Predictions of a model fitted to DFT for possibly hypothetical materials (not calculations)

When Ti2Os3Sb2 in R3m, no. 160 is calculated with ML-HSE06, the estimated band gap is 1.13 eV.
We ran ML-HSE06 on SrCa2LuO4F in I4/mcm and found that its estimated band gap is 5.47 eV.